# Machine-learning estimates for materials that may not exist (not first-principles results)

NaLi3Be2F8 (Pmma, orthorhombic) / ML-DFT-r2SCAN / electron effective mass m* 0.69 mₑ
K2LiVO4 (P21/c, monoclinic) / ML-DFT-r2SCAN / electron effective mass m* 12.9 mₑ
Sc3YTe6 (P21/c, monoclinic) / ML-r2SCAN+rVV10 / electron effective mass m* 0.91 mₑ
Mg2MnBiNO7 (C2) / ML-HSE06 with spin-orbit coupling where it matters, over all directions / electron effective mass m* 2.35 mₑ